ML-DFT-r2SCAN predicts that In5Ga7 [C2/m, no. 12] has a shear modulus of 7.5 GPa.